Estimated by a model fitted to DFT

tetrapalladium sulfide (100) on top of lanthanum tantalate (100) by ML-r2SCAN+rVV10 (remark: this method failed a lab check: work of separation) -> W<sub>sep</sub> 1.2 J/m2
thorium monophosphide (100) on top of Pt<sub>3</sub>Ge(101) by ML-r2SCAN+rVV10 -> W<sub>sep</sub> 2.8 J/m2
I4/mmm HfH2(101) on Immm Sr2PdO3(001) by ML-r2SCAN+rVV10 (remark: this method failed a lab check: work of separation) -> W<sub>sep</sub> 0.9 J/m2
P6/mmm ThIr5(0001) on I-42m Cu2CdSnTe4(001) by ML-r2SCAN+rVV10 (remark: this method failed a lab check: work of separation) -> W<sub>sep</sub> 2.3 J/m2
Hf<sub>3</sub>Si<sub>2</sub>(111) on top of copper dialuminide (101) by ML-r2SCAN+rVV10 -> W<sub>sep</sub> 3.1 J/m2
C2/m TaAs2(20-1) on Pm-3m PdCu3(100) by ML-r2SCAN+rVV10 -> W<sub>sep</sub> 2.6 J/m2
erbium(10-10) on top of calcium sulfide (100) by ML-r2SCAN+rVV10 (remark: this method failed a lab check: work of separation) -> W<sub>sep</sub> 0.9 J/m2
PaAs(100) on top of Ti<sub>4</sub>O<sub>5</sub>(001) by ML-r2SCAN+rVV10 -> W<sub>sep</sub> 1.8 J/m2